Machine-learning estimates, not calculations

When substitutional Cd on the Hf site next to the B_Hf substitutional defect in monoclinic HfO2 is calculated with ML-HSE06, the stabilization energy of the pair in B_Hf(-1) + Cd_Hf(-2) → B_Hf–Cd_Hf(-3) is 0.11 eV.